Properties predicted by machine learning

We ran ML-r²SCAN+rVV10 on the (100) surface of Ag2ZnGeTe2Se2 in C2 and found that its ionization potential is 5.02 eV.
We ran ML-r²SCAN on the (03-1) face of triclinic MgMn2Ga3O8 in P-1 and found that its ionization potential is 5.11 eV.